ML-r2SCAN+rVV10 gives Mg₄Hg₂Ge₃S₁₂ (P4₂/n, tetragonal) (remark: without LO-TO splitting) a highest zone-center phonon of 439 cm⁻¹.
ML-HSE06 gives a Zn-for-Al substitution in GaAlN₂ (Pmc2₁, orthorhombic) (remark: further charges may be stable) a transition level above valence band (0/-1) of 0.6 eV.